Machine-learning estimates, not calculations

* α-Al2O3, Si occupying one O site adjacent to Nb on the Al sublattice: ML-estimated HSE06 energy released by the reaction Nb_Al(+2) + Si_O(+2) → Nb_Al–Si_O(+4) -0.2 eV
* monoclinic ZrO2 (P21/c), nearest-neighbor pair of a Te atom occupying an O site and substitutional Si on the O sublattice: ML-HSE06 binding energy of the +2 complex 1.73 eV
* monoclinic Ga2O3, Fe on Ga's site next to interstitial Mn: ML-estimated HSE06 binding energy (attraction positive) for Fe_Ga(0) + Mn_i(0) → Fe_Ga–Mn_i(0) 0.63 eV
* SiGe, ordered as zinc blende (the real alloy is random), Be_Ge-C_i complex: ML-predicted HSE06 binding energy with pair and constituents neutral 2.1 eV
* 4H-SiC (P63mc), vacancy of Si next to interstitial Cl: ML-estimated HSE06 binding energy (positive if they attract) (v_Si(-1) + Cl_i(+1) → v_Si–Cl_i(0)) 3.93 eV
* monoclinic HfO2, Nb on Hf's site next to W on Hf's site: estimated HSE06 binding energy (positive if they attract) (between neutral defects) 0.05 eV
* β-Si3N4, V_N defect directly beside the O_i defect: estimated HSE06 complex binding energy, v_N(+1) + O_i(0) → v_N–O_i(+1) 2.93 eV
* wurtzite AlN, Mn_i defect directly beside Nb at a site normally held by Al: surrogate HSE06 complex binding energy, Nb_Al(-1) + Mn_i(0) → Nb_Al–Mn_i(-1) 1.46 eV
* hexagonal La2O3 (P-3m1), complex of C replacing a La atom and N in place of one O atom: ML-HSE06 defect-pair binding energy for C_La(+1) + N_O(-1) → C_La–N_O(0) 1.16 eV